# A fitted model's guesses for possibly hypothetical materials (not first-principles results)

When Cs₂RbGaF₆ (No. 164) is calculated with ML-r2SCAN meta-GGA, the centre of the most intense infrared absorption band is 459 cm-1.
When Cu₅Si₂ (No. 63) is calculated with ML-r2SCAN meta-GGA, the A^U is 3.3.
We ran ML-r2SCAN meta-GGA on Sc2Pt2O7 (Fd-3m) and found that its electronic contribution to the polarizability is 18.3 Å³ per formula unit.
When Li₂HfSiO₅ (No. 14) is calculated with ML-r2SCAN meta-GGA, the density ρ is 5.23 g cm⁻³.